Estimated by a model fitted to DFT

formula  method  remark  work of separation per unit area [J/m2]
Pmc21 AlInN2(100) [wurtzite (11-20)] on C2/m Lu2Si2O7(110)  ML-predicted r2SCAN+rVV10  -  1.59
Ni$_3$C(10$\bar{1}$4) grown on CoPt(101)  ML-predicted r2SCAN+rVV10  -  3.81
CoSn$_2$(110) grown on Na$_3$OCl(100)  ML-predicted r2SCAN+rVV10  this method failed a lab check: work of separation  1.22
SrSi$_6$N$_8$(110) grown on RbHoSe$_2$(10$\bar{1}$4)  ML-predicted r2SCAN+rVV10  -  0.91
NdB$_6$(111) grown on Ti$_2$C(111)  ML-predicted r2SCAN+rVV10  -  3.93
VP(10$\bar{1}$0) grown on hexagonal NbN(10$\bar{1}$0)  ML-predicted r2SCAN+rVV10  -  1.46
FeAl$_6$(001) grown on Fe$_3$Al$_2$Si$_4$(010)  ML-predicted r2SCAN+rVV10  -  2.93
YIr$_2$(100) grown on Pb(100)  ML-predicted r2SCAN+rVV10  -  2.19
Sb$_2$Te(0001) grown on NaRhO$_2$(10$\bar{1}$4)  ML-predicted r2SCAN+rVV10  this method failed a lab check: work of separation  0.7
Ti$_2$O(0001) grown on B$_6$P(0001)  ML-predicted r2SCAN+rVV10  this method failed a lab check: work of separation  5.72
hexagonal NbN(10$\bar{1}$0) grown on Ge(111)  ML-predicted r2SCAN+rVV10  this method failed a lab check: work of separation  1.44
Fd-3m LaPt2(110) on P2/c GdTaO4(001)  ML-predicted r2SCAN+rVV10  this method failed a lab check: work of separation  1.44